Mg2La/AlN(0001) Schottky contact by ML-r2SCAN with HSE06 band edges (remark: this method failed a lab check) => Schottky barrier to the conduction band 2.56 eV
Cd(0001)/rock salt-structured ZrC(110) stack by ML-r2SCAN+rVV10 (remark: this method failed a lab check) => interface separation energy 2.38 J/m^2
tetragonal intermetallic RuPdGa2 (space group #123), neutral ruthenium vacancy defect, Ru-rich conditions by ML-DFT (r2SCAN) => formation energy E_f 0.63 eV
monoclinic O9Si5Te (space group #4), absolute temperature 300 K by ML-DFT (r2SCAN) => phonon thermal conductivity of the isotopically pure crystal 2.45 W/(m K)